Estimated by a model fitted to DFT

With ML-predicted r²SCAN+rVV10, we obtain for a Hf$_{2}$S(10$\bar{1}$2)/BaS$_{3}$(100) stack (remark: this method failed a lab check: work of separation) an interface separation energy of 3.89 J/m^2.
With ML-predicted r²SCAN+rVV10, we obtain for an AuSn(10$\bar{1}$1)/bcc W(110) stack an interface separation energy of 2.98 J/m^2.
Calculations on an ErMg(100)/FePt(100) stack with ML-predicted r²SCAN+rVV10 yield an interface separation energy of 4.19 J/m^2.
Calculations on a Cu$_{2}$SnTe$_{3}$(121)/BaGeO$_{3}$(001) stack with ML-predicted r²SCAN+rVV10 (remark: this method failed a lab check: work of separation) yield an interface separation energy of 0.59 J/m^2.
With ML-predicted r²SCAN+rVV10, we obtain for Cmcm Sr3Sn2O7(100) on I-42d CdSnP2(100) an interface separation energy of 0.73 J/m^2.
With ML-predicted r²SCAN+rVV10, we obtain for P6/mmm SrAg5(0001) on Pm-3m YPt3(111) an interface separation energy of 2.59 J/m^2.
Calculations on the interface between Sc(0001) and Mo$_{2}$B(101) (CuAl2 type) with ML-predicted r²SCAN+rVV10 (remark: this method has passed no lab check, and failed one on pairs that react) yield a work of interfacial separation per unit area of 4.15 J/m^2.
With ML-predicted r²SCAN+rVV10, we obtain for P63/mmc Ti3Al(0001) on Fd-3m NdPt2(111) an interface separation energy of 3.81 J/m^2.
With ML-predicted r²SCAN+rVV10, we obtain for a tetragonal MoO$_{2}$(001)/Mo$_{2}$C(111) stack an interface separation energy of 3.12 J/m^2.
With ML-predicted r²SCAN+rVV10, we obtain for a V$_{3}$Ge(100)/BaMoO$_{3}$(100) stack an interface separation energy of 3.22 J/m^2.
Calculations on a Fe$_{4}$N(100)/Zr(10$\bar{1}$1) stack with ML-predicted r²SCAN+rVV10 yield an interface separation energy of 4.01 J/m^2.
With ML-predicted r²SCAN+rVV10, we obtain for Cmcm ZrSi2(010) on Fm-3m KH(100) (remark: this method failed a lab check: work of separation) an interface separation energy of 0.73 J/m^2.